Within ML-DD-RSH-CAM, W_Nb in Aurivillius-phase calcium bismuth niobate (remark: further charges may be stable) is found to have a (0/+) thermodynamic transition level above the valence band edge of 3.72 eV. Within ML-DD-RSH-CAM, Pb-site vanadium in palmierite (potassium lead sulfate) (remark: further charges may be stable) is found to have a (0/+) thermodynamic transition level above the valence band edge of 3.61 eV.